Predictions of a model fitted to DFT for real and hypothetical materials (not first-principles results):

ML-r2SCAN with HSE06 band edges predicts that tin incorporated on the arsenic sublattice (SnAs) in orthorhombic ordered BeAs0.5P0.5 (space group #63) (under the most favorable growth conditions for the defect) (remark: further charges may be stable) has a ΔHf (EF = E_VBM + Eg/2) of 1.47 eV.